Surrogate-model predictions

Within ML-r²SCAN+rVV10, a fcc Rh(100)/fcc Th(100) junction is found to have a work of separation (WoS) of 4.98 J/m^2.

Within ML-r²SCAN+rVV10, a hexagonal Tm(10$\bar{1}$0)/tetragonal Zr$_{2}$Si(001) junction is found to have a work of separation (WoS) of 3.12 J/m^2.

an orthorhombic AlGaN$_{2}$(100) [wurtzite (11-20)]/monoclinic Nb$_{2}$O$_{5}$(100) junction was studied in ML-r²SCAN+rVV10, where its work of separation (WoS) equals 2.6 J/m^2.

Within ML-r²SCAN+rVV10, a tetragonal TiAlN$_{2}$(110) [rock salt (100)]/cubic Fe(110) junction is found to have a work of separation (WoS) of 2.44 J/m^2.

a tetragonal AgInSe$_{2}$(110)/perovskite LaLuO$_{3}$(100) junction was studied in ML-r²SCAN+rVV10, where its work of separation (WoS) equals 1.07 J/m^2.

Within ML-r²SCAN+rVV10, a tetragonal MoO$_{2}$(100)/tetragonal Mo$_{5}$Si$_{3}$(101) junction is found to have a work of separation (WoS) of 2.99 J/m^2.

a tetragonal Hf$_{2}$Si(001)/rhombohedral TiNb$_{3}$O$_{6}$(10$\bar{1}$1) junction was studied in ML-r²SCAN+rVV10 (remark: this method failed a lab check: work of separation), where its work of separation (WoS) equals 2.33 J/m^2.

Within ML-r²SCAN+rVV10, an orthorhombic CaAg(010)/tetragonal MoSi$_{2}$(110) junction is found to have a work of separation (WoS) of 2.02 J/m^2.

a pyrochlore Bi$_{2}$Ru$_{2}$O$_{7}$(111)/monoclinic SrSiO$_{3}$(10$\bar{1}$) junction was studied in ML-r²SCAN+rVV10 (remark: this method failed a lab check: work of separation), where its work of separation (WoS) equals 1.1 J/m^2.

Within ML-r²SCAN+rVV10, I-42d AgAlSe2(101) on P3121 BaZnO2(01-12) is found to have a work of separation (WoS) of 1.65 J/m^2.

an orthorhombic MoP$_{2}$(010)/wurtz-stannite Cu$_{2}$CdSiS$_{4}$(010) junction was studied in ML-r²SCAN+rVV10 (remark: this method failed a lab check: work of separation), where its work of separation (WoS) equals 0.44 J/m^2.

Within ML-r²SCAN+rVV10, Fm-3m Ir(111) on P63/mmc Nb2GaC(0001) is found to have a work of separation (WoS) of 6.22 J/m^2.